# Approximate values from a learned model for possibly hypothetical materials

| Crystal | Space group | Theory | Remark | Result |
|---|---|---|---|---|
| a-Mn0.7Dy0.3O1.15 in contact with monolayer WSe2 | - | ML-r2SCAN with hybrid band edges | a learned potential made the glass; this method failed a lab check; 4f levels left out | electron barrier 1.52 eV |
| Cu3H4B2O8 | P-3 | ML-r2SCAN+U+rVV10 | - | bulk modulus 73 GPa |
| Gd2(SeO3)3 | P21/c | ML-r2SCAN+rVV10 | - | hole mass 5.0 m_e |
| Ca5Ge3 on InGaP2(110) | - | ML-r2SCAN with HSE06 band edges | this method failed a lab check | electron barrier 0.78 eV |